Learned estimates of DFT results (not first-principles results):

ML-r2SCAN run on ThU3Rh2N4 in I4/mmm (remark: without LO-TO splitting) finished: highest zone-center phonon = 554 cm-1
ML-r2SCAN+rVV10 run on D-type holmium sesquisulfide (remark: without LO-TO splitting) finished: highest zone-center phonon = 349 cm-1
ML-r2SCAN run on ordered Hf0.5Ti0.5O2 in I4_1md, tetragonal (remark: without LO-TO splitting) finished: highest zone-center phonon = 811 cm-1
ML-r2SCAN+rVV10 run on BeCdTe2 in Cm (remark: without LO-TO splitting) finished: highest zone-center phonon = 467 cm-1